Estimated by a model fitted to DFT

crystal	theory	remark	result
hexagonal MnTe(0001) covered by WC-type MoP(10-10)	ML-estimated r2SCAN+rVV10	this method failed a lab check: work of separation	work of interfacial separation 0.59 J m-2
α-GaGeTe(0001) covered by hexagonal ScTe(10-10)	ML-estimated r2SCAN+rVV10	this method failed a lab check: work of separation	work of interfacial separation 0.19 J m-2
Hf(0001) on NiGe(210) (MnP structure)	ML-estimated r2SCAN+rVV10	this method has passed no lab check, and failed one on pairs that react	work of separation (WoS) 3.41 J m-2
rhombohedral Bi(0001) covered by antifluorite Rh2P(110)	ML-estimated r2SCAN+rVV10	-	work of interfacial separation 1.26 J m-2
monoclinic Ta6S(100) covered by cubic PdCu3(110)	ML-estimated r2SCAN+rVV10	-	work of interfacial separation 3.67 J m-2
orthorhombic Bi2O2S(021) covered by hexagonal Ni3N(11-21)	ML-estimated r2SCAN+rVV10	this method failed a lab check: work of separation	work of interfacial separation 1.23 J m-2
CuPd(110) deposited on W2C(101) (ζ-Fe2N structure)	ML-estimated r2SCAN+rVV10	this method has passed no lab check, and failed one on pairs that react	work of separation (WoS) 3.73 J m-2
P63/mmc ScTe(10-10) on Fd-3m Ge(111)	ML-estimated r2SCAN+rVV10	this method failed a lab check: work of separation	work of interfacial separation 1.02 J m-2
Pm-3m PbTiO3(100) on I-4 Cu2ZnSnS4(100)	ML-estimated r2SCAN+rVV10	-	work of interfacial separation 0.46 J m-2
cubic CsBr(100) covered by B2 TiTc(100)	ML-estimated r2SCAN+rVV10	this method failed a lab check: work of separation	work of interfacial separation 0.62 J m-2
tetragonal BaHfN2(001) covered by fcc Au(110)	ML-estimated r2SCAN+rVV10	this method failed a lab check: work of separation	work of interfacial separation 1.49 J m-2
cubic PbTe(100) covered by orthorhombic SrZnO2(101)	ML-estimated r2SCAN+rVV10	-	work of interfacial separation 0.63 J m-2